Estimates, from a fitted model

ML-estimated volume per atom [Å³/atom]:
V8Bi8SI = 22.4
triclinic Na₂PbN₂O₇ (space group P1̄, triclinic) = 13.48
Ba₀.₈₈Sr₀.₁₂LiF₃ = 12.91
Cs4BaI6 = 48.8
Cl₀.₀₁Te₀.₉₉C₄N₄ = 16.86
AlTeBr₇ = 35.0
BiMgSe₃ = 25.7
Eu₂Ga₃In₃O₁₁ = 12.92
Tl₂Se₀.₄₅Te₀.₅₅ = 32.0
orthorhombic RbHo(TeO₃)₂ (space group Pnma, orthorhombic) = 17.89
Rh₃Sb₄Y₃ = 21.3
Rb₃NbF₈ = 17.71
Fe₂Hg₂OF₆ = 13.35
ReC₂ON₉H₃ = 12.59
K4Ru2Cl10O = 25.6
Ca17Al3O7 = 23.1
As₃C₃CdCsS₃ = 25.5
monoclinic PtTa₂S₆ (space group C2, monoclinic) = 19.30
Cu0.25Mo0.75Se2 = 20.4
tetragonal Sn₂InO₃F (space group P4/nmm, tetragonal) = 16.88
CsH₄Si₆NO₃ = 16.91
Ca₂BeP₂ = 20.6
CsNi₂I₆NF₁₁ = 22.1
La₃NbS₃O₄ = 18.22
NiTa₂F₁₂ = 13.52
Ni2BiBP2S10 (space group P21/m) = 19.52
PH6BrC4N2F6 = 12.07
SiP₃ = 16.79
Ni₂GeS₄ = 16.72
Na₃AlAs₂ = 24.2
tetragonal Sc(HoGe)₂ (space group P4/nmm, tetragonal) = 22.4
ZnH10C2O2Cl4 (space group P212121) = 12.91